Estimates for ideal, clean interfaces

[ML-predicted r²SCAN+rVV10] NdZn(110) [Pm-3m] grown on ZnS(110) [F-43m] (remark: this method failed a lab check: work of separation): work of separation = 1.89 J/m²
[ML-predicted r²SCAN+rVV10] CuAl(11-2) [C2/m] grown on TiAl3(101) [I4/mmm]: work of separation = 3.08 J/m²
[ML-predicted r²SCAN+rVV10] Ga(100) [Cmce] grown on PtSn(10-11) [P6_3/mmc]: work of separation = 2.48 J/m²
[ML-predicted r²SCAN+rVV10] TaS2(0001) [P6_3/mmc] grown on CrB4(100) [Pnnm]: work of separation = 2.69 J/m²
[ML-predicted r²SCAN+rVV10] P-3m1 MgO2H2(0001) on R-3c GaF3(01-12): work of separation = 0.44 J/m²
[ML-predicted r²SCAN+rVV10] I4/mcm Pt3Ge(101) on P-6m2 WN(10-10): work of separation = 1.48 J/m²
[ML-predicted r²SCAN+rVV10] Fm-3m Ca(111) on Fm-3m Fe3Al(100): work of separation = 2.04 J/m²
[ML-predicted r²SCAN+rVV10] Nb3Si2(110) [P4/mbm] grown on Sm(0001) [P6_3/mmc]: work of separation = 3.4 J/m²